Formula; Theory; Remark; Result
a-As11Se62S27; ML-r²SCAN+D3; a learned potential made the glass; predicted Eg (without band tails) 1.79 eV
amorphous 73.2SiO2·22Ga2O3·4.9TiO2; ML-r2SCAN; a learned potential made the glass; predicted Eg including tail states 3.69 eV
a-Si50S50; ML-HSE06; a learned potential made the glass; predicted Eg (without band tails) 2.67 eV
amorphous Si7As11Ga5Se77; ML-r²SCAN+D3; a learned potential made the glass; predicted Eg (without band tails) 1.61 eV